# Properties predicted by machine learning for real and hypothetical materials (not first-principles results)

Task: estimate the ML-HSEsol result for GaIrO<sub>3</sub> (gallium iridium oxide) (space group R-3, rhombohedral).
Answer: predicted bandgap energy 2.89 eV

Q: What does ML-r2SCAN meta-GGA give for the La-Ti-Sn compound LaTiSn<sub>3</sub> (space group P6<sub>3</sub>/mmc, hexagonal)?
A: The formation energy is -0.59 eV per atom.

Q: What does ML-r2SCAN meta-GGA give for Si<sub>7</sub>SnGeC<sub>9</sub> (space group Pm, monoclinic)?
A: The bulk modulus is 213 GPa.

Task: estimate the ML-r2SCAN meta-GGA result for amorphous 83TiO<sub>2</sub>·17Y<sub>2</sub>O<sub>3</sub> (remark: a learned potential made the glass).
Answer: zero-frequency dielectric constant 27.0